Task: estimate the ML-r2SCAN+rVV10 with HSE06 band edges result for Ca3WO6(10-1) [P21/c]/LaInO3(001) [Pnma].
Answer: valence offset (film less substrate) -0.70 eV

Q: What does ML-r2SCAN+rVV10 with HSE06 band edges give for P-3m1 ThCu2P2(0001) on Fd-3m Ge(100)?
A: The valence offset (film less substrate) is -0.31 eV.

Task: estimate the ML-r2SCAN+rVV10 with HSE06 band edges result for Si2CN4(100) [Aea2]/ZnO(10-10) [P63mc].
Answer: valence offset (film less substrate) 0.22 eV

Q: What does ML-r2SCAN+rVV10 with HSE06 band edges give for CdS(11-20) [P63mc]/GaSe(0001) [P-6m2]?
A: The valence offset (film less substrate) is -0.98 eV.

Q: What does ML-r2SCAN+rVV10 with HSE06 band edges give for Ga2O3(0001) [R-3c]/NaYS2(0001) [R-3m]?
A: The valence offset (film less substrate) is -1.27 eV.

Q: What does ML-r2SCAN+rVV10 with HSE06 band edges give for Bi2O2Te(112) [I4/mmm]/La4Ti3O12(01-12) [R-3], lattice match 2?
A: The valence offset (film less substrate) is 2.38 eV.

Q: What does ML-r2SCAN+rVV10 with HSE06 band edges give for GaAs(110) [F-43m]/AlN(10-10) [P63mc]?
A: The valence offset (film less substrate) is 2.40 eV.

Task: estimate the ML-r2SCAN+rVV10 with HSE06 band edges result for LaOF(100) [P4/nmm]/InP(100) [F-43m].
Answer: valence offset (film less substrate) -2.74 eV

Q: What does ML-r2SCAN+rVV10 with HSE06 band edges give for Sr2PdO3(001) [Immm]/Nd2S3(101) [Pnma] (remark: 4f levels left out)?
A: The valence offset (film less substrate) is -0.32 eV.

Task: estimate the ML-r2SCAN+rVV10 with HSE06 band edges result for Co3O4(100) [Fd-3m]/Cu2O(111) [Pn-3m].
Answer: valence offset (film less substrate) -0.94 eV

Q: What does ML-r2SCAN+rVV10 with HSE06 band edges give for XeF4(100) [P21/c]/ZnIn2Te4(100) [I-4]?
A: The valence offset (film less substrate) is -2.92 eV.

Q: What does ML-r2SCAN+rVV10 with HSE06 band edges give for Y6WO12(10-11) [R-3]/BiOCl(001) [P4/nmm], lattice match 2?
A: The valence offset (film less substrate) is 0.62 eV.

Task: estimate the ML-r2SCAN+rVV10 with HSE06 band edges result for CaTe(100) [Fm-3m]/PdSe(001) [P42/mbc].
Answer: valence offset (film less substrate) 0.17 eV

Q: What does ML-r2SCAN+rVV10 with HSE06 band edges give for Sc2O3(110) [Ia-3]/ZrO2(111) [Fm-3m]?
A: The valence offset (film less substrate) is -0.23 eV.

Task: estimate the ML-r2SCAN+rVV10 with HSE06 band edges result for F-43m ZnS(110) on P63mc BeO(10-10).
Answer: valence offset (film less substrate) 2.32 eV

Task: estimate the ML-r2SCAN+rVV10 with HSE06 band edges result for NaBr(100) [Fm-3m]/TmOI(001) [P4/nmm], lattice match 2 (remark: 4f levels left out).
Answer: valence offset (film less substrate) -0.29 eV

Q: What does ML-r2SCAN+rVV10 with HSE06 band edges give for Sb2TeSe2(0001) [R3m]/SmSF(001) [P4/nmm] (remark: 4f levels left out)?
A: The valence offset (film less substrate) is 1.73 eV.

Task: estimate the ML-r2SCAN+rVV10 with HSE06 band edges result for MnF2(100) [P42/mnm]/Bi2SiO5(110) [Cmc21].
Answer: valence offset (film less substrate) 0.31 eV

Task: estimate the ML-r2SCAN+rVV10 with HSE06 band edges result for LaOCl(001) [P4/nmm]/ScPO4(100) [I41/amd].
Answer: valence offset (film less substrate) 0.93 eV

Q: What does ML-r2SCAN+rVV10 with HSE06 band edges give for F-43m GaSb(100) on P-4m2 Ga2AsP(100) [zincblende (110)]?
A: The valence offset (film less substrate) is 0.57 eV.

Task: estimate the ML-r2SCAN+rVV10 with HSE06 band edges result for Mg2Si(110) [Fm-3m]/La2O2Te(103) [I4/mmm].
Answer: valence offset (film less substrate) 1.35 eV

Task: estimate the ML-r2SCAN+rVV10 with HSE06 band edges result for 6H SiC(10-10)/Cs2O(0001) [R-3m].
Answer: valence offset (film less substrate) -1.18 eV

Task: estimate the ML-r2SCAN+rVV10 with HSE06 band edges result for LiI(110) [Fm-3m]/GeSb2Te4(0001) [R-3m].
Answer: valence offset (film less substrate) -1.57 eV

Task: estimate the ML-r2SCAN+rVV10 with HSE06 band edges result for VS4(11-1) [C2/c]/Sb2Se3(101) [Pnma].
Answer: valence offset (film less substrate) 0.17 eV

Task: estimate the ML-r2SCAN+rVV10 with HSE06 band edges result for CsF(100) [Fm-3m]/RbLaSe2(10-14) [R-3m].
Answer: valence offset (film less substrate) -3.92 eV

Q: What does ML-r2SCAN+rVV10 with HSE06 band edges give for Mg2Si(110) [Fm-3m]/AgScSe2(10-10) [P-3m1]?
A: The valence offset (film less substrate) is 0.51 eV.

Task: estimate the ML-r2SCAN+rVV10 with HSE06 band edges result for YSF(10-10) [P63/mmc]/CdSe(0001)A [P63mc].
Answer: valence offset (film less substrate) -1.10 eV

Task: estimate the ML-r2SCAN+rVV10 with HSE06 band edges result for FeGa3(111) [P42/mnm]/CaPtO3(110) [Cmcm].
Answer: valence offset (film less substrate) 0.52 eV

Q: What does ML-r2SCAN+rVV10 with HSE06 band edges give for SrS(100) [Fm-3m]/KAgO(110) [I4/mmm]?
A: The valence offset (film less substrate) is 0.68 eV.

Q: What does ML-r2SCAN+rVV10 with HSE06 band edges give for Fm-3m MgO(100) on Pnnm FeSe2(010), fit 2?
A: The valence offset (film less substrate) is -0.89 eV.

Task: estimate the ML-r2SCAN+rVV10 with HSE06 band edges result for SrHfO3(010) [Pnma]/Zn2SnO4(010) [Imma] [spinel (110)], lattice match 2.
Answer: valence offset (film less substrate) -0.53 eV

Task: estimate the ML-r2SCAN+rVV10 with HSE06 band edges result for P63/mmc BN(0001) on 4H SiC(10-10).
Answer: valence offset (film less substrate) -0.69 eV